Surrogate-model predictions for possibly hypothetical materials

With ML-r2SCAN+rVV10 shifted to the HSE06 gap, we obtain for trigonal RbAgZrBr6 (P-31c, trigonal) a RI at 589 nm of 1.98.